Estimates, from a fitted model

# ML-estimated fundamental gap [electron volts]
Sr<sub>1.6</sub>Ca<sub>2.4</sub>Cl<sub>6</sub>O | 6.5
Na<sub>0.5</sub>ZnO<sub>1.95</sub>S<sub>0.05</sub> | 2.9
orthorhombic SrLiTbTe<sub>3</sub> (#63) | 2.0
TePCl | 2.0
K<sub>2</sub>Mo<sub>0.15</sub>W<sub>0.85</sub>O<sub>4</sub> | 4.9
NdTeS | 1.0
Bi<sub>0.05</sub>Hg<sub>0.95</sub>Br<sub>2</sub> | 3.2
Mg<sub>0.9</sub>Mn<sub>0.1</sub>In<sub>2</sub>S<sub>4</sub> | 2.5
Eu<sub>0.3</sub>Y<sub>1.7</sub>Ir<sub>2</sub>O<sub>7</sub> | 0.50
Pb0.9Ba0.1Se | 0.42
Lu<sub>0.3</sub>Sm<sub>0.7</sub>VO<sub>4</sub> | 3.6
Cs<sub>3</sub>Sb<sub>1.65</sub>Bi<sub>0.35</sub>Cl<sub>9</sub> | 2.8
RuS1.85Se0.05 | 1.4
CsCu | 2.4
Cs<sub>0.75</sub>Rb<sub>0.25</sub>Cl | 8.0
Ba<sub>3</sub>HgSe<sub>4</sub> | 2.2
BaMnIrSe5 | 0.74
P2/c Mn0.16Zn0.84WO4 | 3.2
NaIn(BrO<sub>3</sub>)<sub>4</sub> | 4.8
La<sub>9</sub>Be<sub>2</sub>W<sub>3</sub>Br<sub>9</sub>O<sub>20</sub> | 3.5
CeTlGeSe<sub>4</sub> | 1.7
BaBiSe<sub>2.55</sub>Te<sub>0.45</sub> | 0.72
Hg0.25Ni0.75H8N2F4 | 4.4
monoclinic Ga<sub>2</sub>Si<sub>2</sub>H<sub>4</sub>S<sub>9</sub> (#9) | 4.0